Output of a DFT surrogate for real and hypothetical materials:

Within ML-r²SCAN+rVV10, K<sub>6</sub>RaBr<sub>8</sub> (space group Amm2) is found to have a phonon free energy F<sub>ph</sub>(50 K) of 14.9 meV per atom.
CoBr<sub>3</sub> (space group R-3) was studied in ML-r²SCAN+U+rVV10, where its phonon free energy F<sub>ph</sub>(50 K) equals 26.6 meV per atom.
Within ML-r²SCAN+U, TlSr<sub>2</sub>FeO<sub>5</sub> (space group P6<sub>3</sub>/mmc) is found to have a phonon free energy F<sub>ph</sub>(50 K) of 50.6 meV per atom.
Within ML-r²SCAN+rVV10, Ga<sub>4</sub>SnAs<sub>2</sub>Se (space group I-42m) is found to have a phonon free energy F<sub>ph</sub>(50 K) of 29.6 meV per atom.
Within ML-r2SCAN, Se3TiH7 (space group P42/mnm) is found to have a phonon free energy F<sub>ph</sub>(50 K) of 156.9 meV per atom.
Within ML-r²SCAN+U, holmium orthoferrite (HoFeO<sub>3</sub>) is found to have a phonon free energy F<sub>ph</sub>(50 K) of 61.4 meV per atom.
Within ML-r2SCAN, SrCu2P2 (space group I4/mmm) is found to have a phonon free energy F<sub>ph</sub>(50 K) of 31.8 meV per atom.
RbZn<sub>2</sub>GaSe<sub>4</sub> (space group P1) was studied in ML-r2SCAN, where its phonon free energy F<sub>ph</sub>(50 K) equals 24.2 meV per atom.
Within ML-r2SCAN, CdF<sub>2</sub> (space group P4<sub>2</sub>/mnm) is found to have a phonon free energy F<sub>ph</sub>(50 K) of 38.9 meV per atom.
Within ML-r²SCAN+U+rVV10, AsOCl (space group Pmmn) is found to have a phonon free energy F<sub>ph</sub>(50 K) of 47.5 meV per atom.
Li2CN2 (space group I4/mmm) was studied in ML-r2SCAN, where its phonon free energy F<sub>ph</sub>(50 K) equals 105.2 meV per atom.
HgCl<sub>2</sub> (space group Fm-3m) was studied in ML-r2SCAN, where its phonon free energy F<sub>ph</sub>(50 K) equals 19.9 meV per atom.
Within ML-r²SCAN+rVV10, GeSiS<sub>3</sub> (space group P-1) is found to have a phonon free energy F<sub>ph</sub>(50 K) of 46.9 meV per atom.
YAgOTe (space group Cmm2) was studied in ML-r2SCAN, where its phonon free energy F<sub>ph</sub>(50 K) equals 32.9 meV per atom.
Fe2HfAl (space group Fm-3m) was studied in ML-r2SCAN, where its phonon free energy F<sub>ph</sub>(50 K) equals 35.9 meV per atom.
Within ML-r2SCAN, ScMn<sub>3</sub>Cu<sub>4</sub>Pt<sub>8</sub> (space group P-3m1) is found to have a phonon free energy F<sub>ph</sub>(50 K) of 26.3 meV per atom.
Within ML-r2SCAN, ZnFe<sub>3</sub>Sn<sub>2</sub> (space group Pmma) is found to have a phonon free energy F<sub>ph</sub>(50 K) of 29.4 meV per atom.
InSnTaO<sub>6</sub> (space group P321) was studied in ML-r2SCAN, where its phonon free energy F<sub>ph</sub>(50 K) equals 68.3 meV per atom.
Sr<sub>2</sub>Ca<sub>2</sub>Al<sub>6</sub>CrO<sub>16</sub> (space group P-1) was studied in ML-r2SCAN, where its phonon free energy F<sub>ph</sub>(50 K) equals 78.3 meV per atom.
Within ML-r²SCAN+rVV10, AgAl<sub>5</sub>Se<sub>8</sub> (space group P-42m) is found to have a phonon free energy F<sub>ph</sub>(50 K) of 36.4 meV per atom.
Within ML-r2SCAN, CuScC4N4 (space group P-43m) is found to have a phonon free energy F<sub>ph</sub>(50 K) of 100.0 meV per atom.
Within ML-r²SCAN+rVV10, Sr2Cd2Sb3 (space group C2/m) is found to have a phonon free energy F<sub>ph</sub>(50 K) of 17.1 meV per atom.
Ca5Nb4O15 (space group P-3c1) was studied in ML-r2SCAN, where its phonon free energy F<sub>ph</sub>(50 K) equals 64.1 meV per atom.
Rb<sub>2</sub>PtC<sub>2</sub> (space group P-3m1) was studied in ML-r2SCAN, where its phonon free energy F<sub>ph</sub>(50 K) equals 55.4 meV per atom.